Compound  Space group  Theory  Spin-splitting parameter α of the conduction band [eV Å]
K4V2O7  C2/m  ML-r²SCAN with spin–orbit coupling  0.000
RbPtPaTe3  Cmcm  ML-r²SCAN with spin–orbit coupling  0.000
SrSc2S4  Cmcm  ML-r²SCAN with spin–orbit coupling  0.000
Ag2ThI4Br2  I4/mmm  ML-r²SCAN with spin–orbit coupling  0.000
Cs2Zn2OS2  C2/m  ML-r²SCAN with spin–orbit coupling  0.000
Y3IBr2Cl6  P-1  ML-r²SCAN with spin–orbit coupling  0.000
BiBrF2  Cm  ML-r²SCAN with spin–orbit coupling  0.694
Li3Mg3ScHg3Sb2Te12  P-1  ML-r²SCAN with spin–orbit coupling  0.000
Sr6Sb3As  P2_1/c  ML-r²SCAN with spin–orbit coupling  0.000
Ho2CdTe4  Fd-3m  ML-r²SCAN with spin–orbit coupling  0.000
BaHI  P4/nmm  ML-r²SCAN with spin–orbit coupling  0.000
InAlCO  R-3m  ML-r²SCAN with spin–orbit coupling  0.000
CaGaSb2Te4Se  P2_1/c  ML-r²SCAN with spin–orbit coupling  0.000
NaK5Br6  C2/m  ML-r²SCAN with spin–orbit coupling  0.000
BaH16C8O5  Cm  ML-r²SCAN with spin–orbit coupling  0.064
Ca3OF3  R-3  ML-r²SCAN with spin–orbit coupling  0.000
CsNa4HfSb3  P2_1/c  ML-r²SCAN with spin–orbit coupling  0.000
V3NO6  P2_1/c  ML-r²SCAN with spin–orbit coupling  0.000
La2PuO5  I4/m  ML-r²SCAN with spin–orbit coupling  0.000
PdBi2F8  C2/m  ML-r²SCAN with spin–orbit coupling  0.000
Cs2Ca3Ga2Cl14  Cm  ML-r²SCAN with spin–orbit coupling  0.070
AgGa5S8  C2  ML-r²SCAN with spin–orbit coupling  0.072
Sc4Y2O9  P-3c1  ML-r²SCAN with spin–orbit coupling  0.000
Ba3CeTh2As6  C2/m  ML-r²SCAN with spin–orbit coupling  0.000
C15H19BrO5  P-1  ML-r²SCAN with spin–orbit coupling  0.000
Ra3MgNb2O9  C2  ML-r²SCAN with spin–orbit coupling  0.072
Ca3SbP  Pm-3m  ML-r²SCAN with spin–orbit coupling  0.000
K6Mg4O(CO3)6  R-3  ML-r²SCAN with spin–orbit coupling  0.000
RuAs3  P-1  ML-r²SCAN with spin–orbit coupling  0.000
La(SO4)(OH)  P2_1/c  ML-r²SCAN with spin–orbit coupling  0.000
Be2TeSe  Pmm2  ML-r²SCAN with spin–orbit coupling  0.084
Ca3Al2N4  C2/c  ML-r²SCAN with spin–orbit coupling  0.000